Machine-learning estimates, not calculations

| Formula | Functional | Remark | Result |
|---|---|---|---|
| PdS (001) deposited on orthorhombic BaTiO₃ (100) | estimated r²SCAN+rVV10 | - | work of separation (WoS) 1.04 J m-2 |
| Tl (0001)/N-terminated TaN (0001) (tungsten carbide type) | estimated r²SCAN+rVV10 | this method has passed no lab check, and failed one on pairs that react | interfacial cleavage energy 1.61 J m-2 |
| ThSe₂ (001) deposited on BP (100) | estimated r²SCAN+rVV10 | - | work of separation (WoS) 1.47 J m-2 |
| ZrSi₂ (010) deposited on RbAlF₄ (001) | estimated r²SCAN+rVV10 | this method failed a lab check: work of separation | work of separation (WoS) 0.25 J m-2 |
| MgV₂O₆ (001) deposited on Ag₂SiO₃ (001) | estimated r²SCAN+rVV10 | - | work of separation (WoS) 1.08 J m-2 |
| MnGa (001) deposited on ZrSe₃ (001) | estimated r²SCAN+rVV10 | this method failed a lab check: work of separation | work of separation (WoS) 1.83 J m-2 |
| Pt₃Ge (101) deposited on Zr₂InN (0001) | estimated r²SCAN+rVV10 | - | work of separation (WoS) 5.2 J m-2 |
| Pnma Cr3C(001) on P-3m1 Co2AlSi2(0001) | estimated r²SCAN+rVV10 | - | work of separation (WoS) 4.75 J m-2 |